Estimated by a model fitted to DFT

estimated HSE06 run on cuprite Cu2O in No. 224, Mo hopping between interstitial positions, q=+3 finished: migration barrier = 1.18 eV
ML-HSE06 run on β-Ga2O3 in C2/m, As on O's site next to Cl on O's site (remark: shallow levels aren't counted) finished: (+4/+2) charge transition level above the VBM = 1.41 eV